# Properties predicted by machine learning for materials that may not exist (not simulated directly)

ML-r²SCAN run on barium zinc oxysulfide in P63mc (remark: without LO-TO splitting) finished: highest-frequency Γ mode without LO–TO splitting = 584 cm-1
ML-HSE run on PB in P212121 (remark: without LO-TO splitting) finished: highest-frequency Γ mode without LO–TO splitting = 909 cm-1
ML-r²SCAN run on Sr2Cu2SSeF2 in P4mm (remark: without LO-TO splitting) finished: highest-frequency Γ mode without LO–TO splitting = 324 cm-1
ML-r²SCAN run on SrMoN2 in P63/mmc (remark: without LO-TO splitting) finished: highest-frequency Γ mode without LO–TO splitting = 733 cm-1
ML-r²SCAN run on KCr5Se8 in C2/m (remark: without LO-TO splitting) finished: highest-frequency Γ mode without LO–TO splitting = 294 cm-1
ML-r²SCAN+U run on Y3CuO6 in Cmmm (remark: without LO-TO splitting) finished: highest-frequency Γ mode without LO–TO splitting = 641 cm-1
ML-r²SCAN run on SiSO4 in P42/m (remark: without LO-TO splitting) finished: highest-frequency Γ mode without LO–TO splitting = 1250 cm-1
ML-r²SCAN run on Y2Tc2O7 in Fd-3m (remark: without LO-TO splitting) finished: highest-frequency Γ mode without LO–TO splitting = 743 cm-1
ML-r²SCAN+rVV10 run on Ho2CaSe4 in R-3m (remark: without LO-TO splitting) finished: highest-frequency Γ mode without LO–TO splitting = 225 cm-1
ML-r²SCAN+U run on melilite-type Ba2MnSi2O7 (remark: without LO-TO splitting) finished: highest-frequency Γ mode without LO–TO splitting = 990 cm-1
ML-r²SCAN run on Ca5Ta4O15 in P-3c1 (remark: without LO-TO splitting) finished: highest-frequency Γ mode without LO–TO splitting = 887 cm-1
ML-r²SCAN+rVV10 run on BiCdSe2Br in C2/m (remark: without LO-TO splitting) finished: highest-frequency Γ mode without LO–TO splitting = 197 cm-1
ML-r²SCAN run on strontium fluorotitanate in C2 (remark: without LO-TO splitting) finished: highest-frequency Γ mode without LO–TO splitting = 648 cm-1
ML-r²SCAN run on CuAlGeS4 in I-4 (remark: without LO-TO splitting) finished: highest-frequency Γ mode without LO–TO splitting = 439 cm-1
ML-HSEsol run on NBi in F-43m (remark: without LO-TO splitting) finished: highest-frequency Γ mode without LO–TO splitting = 815 cm-1
ML-r²SCAN run on CaCo2AsP in P1 (remark: without LO-TO splitting) finished: highest-frequency Γ mode without LO–TO splitting = 391 cm-1